Machine-learning estimates, not calculations

monoclinic HfO2, interstitial W diffusion, 6+ charge state by estimated DFT-HSE06 -> migration barrier 2.46 eV
bixbyite In2O3, interstitial Pt diffusion, neutral charge state by ML-estimated DFT-r2SCAN -> migration barrier 1.37 eV
AlAs (aluminum arsenide), interstitial Sn diffusion, 4+ charge state by ML-DFT-HSE06 -> migration barrier 2.24 eV